Machine-learning estimates, not calculations

With ML-predicted HSE06 hybrid DFT, we obtain for a vacancy of Hf next to interstitial Mn in monoclinic HfO2 (P21/c) (remark: shallow levels aren't counted) a charge-state transition level (+/2+) under the CBM of 4.01 eV.